# Predictions of a model fitted to DFT for materials that may not exist (not calculations)

ML-HSE06 run on YSc7In24S48 in R3, (10-11)-oriented surface, from the bulk band edges finished: valence band maximum below the vacuum level = 6.95 eV
ML-HSE06 run on PdAu2Cl8 in P21/c, (010)-oriented surface, from the bulk band edges finished: valence band maximum below the vacuum level = 8.25 eV
ML-HSE06 run on Rb2MnF6 in P-3m1, (01-11) surface, from the bulk band edges finished: valence band maximum below the vacuum level = 10.07 eV
ML-HSE06 run on CuScAs2Se6 in P-31c, (0001)-oriented surface, from the bulk band edges finished: valence band maximum below the vacuum level = 6.00 eV
ML-HSE06 run on calcium metaniobate in Pbcn, (210)-oriented surface, from the bulk band edges finished: valence band maximum below the vacuum level = 8.45 eV
ML-r2SCAN run on ScSnNbO6 in P42nm, (110)-oriented surface, from the bulk band edges finished: valence band maximum below the vacuum level = 7.72 eV
ML-HSE06 run on Ca2MnSe3 in Cmcm, (314)-oriented surface, from the bulk band edges finished: valence band maximum below the vacuum level = 5.39 eV
ML-r2SCAN run on tin tetraborate in Cc, (010)-oriented surface, from the bulk band edges finished: valence band maximum below the vacuum level = 6.46 eV
ML-HSE06 run on SrFe2Se4 in Cccm, (131)-oriented surface, from the bulk band edges finished: valence band maximum below the vacuum level = 6.07 eV
ML-HSE06 run on ordered K0.75Li0.25Si in P21/c, (201)-oriented surface, from the bulk band edges finished: valence band maximum below the vacuum level = 2.94 eV
ML-HSE06 run on Dion–Jacobson layered perovskite CsBiNb2O7, (100)-oriented surface, from the bulk band edges finished: valence band maximum below the vacuum level = 4.93 eV
ML-HSE06 run on ordered In0.5Al0.5Cl2 in Pnma, (210)-oriented surface, from the bulk band edges finished: valence band maximum below the vacuum level = 7.53 eV
ML-r2SCAN run on BaPb2IF5 in P4/nmm, (001)-oriented surface, from the bulk band edges finished: valence band maximum below the vacuum level = 6.71 eV
ML-HSE06 run on Ba6Ga2O9 in I4/m, (310) surface, from the bulk band edges finished: valence band maximum below the vacuum level = 3.97 eV
ML-HSE06 run on TaIrCuGa in F-43m, (100) surface, from the bulk band edges finished: valence band maximum below the vacuum level = 4.70 eV
ML-HSE06 run on NaAlS2 in P63/mmc, (10-10)-oriented surface, from the bulk band edges finished: valence band maximum below the vacuum level = 6.29 eV